Estimates, from a fitted model

# ML-estimated linear thermal expansion coefficient [ppm/°C]; ML-estimated melting point T_m [K]; ML-estimated formation energy [eV/atom]; ML-estimated characteristic Debye temperature [K]; ML-estimated heat conductivity [W/m·K]
CSeS2 = 27.5, 410, 0.18, 180, 2.84
CoV [#225] = 10.1, 1800, -0.19, 410, 34.4
Pt5Si2 = 10.7, 1500, -0.61, 260, 13.0
CoRbSb = 25.9, 980, -0.23, 150, 3.11
Sn2AgLa = 15.9, 1300, -0.60, 230, 16.6
GePS [#14] = 11.4, 910, -0.30, 250, 5.6
IF = 42.1, 350, -0.87, 140, 1.21
Mn3Co2SiGe2 = 13.3, 1400, -0.29, 440, 4.30
FeMg2F6 = 11.7, 1400, -3.39, 560, 4.08
BaMn(OH)4·H2O [P2/c] = 19.5, 720, -1.58, 330, 1.46
GaMgSiP3 = 4.4, 1500, -0.52, 420, 10.0
Ba3Bi4O9 [P-1] = 14.6, 1300, -1.97, 210, 1.40
Ca0.997Eu0.003CO3 [#62] = 21.6, 1300, -2.54, 500, 1.83
MnSn4 = 20.0, 720, -0.06, 230, 11.1
AlB4Er = 8.3, 2400, -0.56, 720, 42.8
N2H8RuF6 = 24.7, 460, -1.27, 350, 1.98
Lu0.5Pr0.5 = 10.8, 1400, -0.09, 160, 11.5
Mn5Ho2Ba2O10 [#69] = 12.6, 2000, -2.75, 380, 2.20
ordered K0.5Li0.5F = 32.1, 1000, -3.07, 430, 4.08
PPd2 = 14.2, 1200, -0.52, 200, 15.1
Fe4Li3Ba4F23 = 16.4, 1000, -3.27, 320, 2.10
KCuO9P3 = 14.5, 1100, -2.25, 380, 2.74
Pt7Mn6Br2O18 = 8.5, 1500, -1.19, 310, 4.72
Eu2Si2O7 [P41212] = 6.7, 1800, -3.38, 440, 4.63
Re3N7 = 5.2, 1500, 0.21, 390, 39.9
Zn0.6Mg1.4Si = 13.2, 1200, -0.19, 500, 5.8
TiSrF6 = 10.8, 980, -3.83, 340, 2.02
Ti3Si0.47Ge0.53C2 = 9.3, 2400, -0.90, 730, 31.1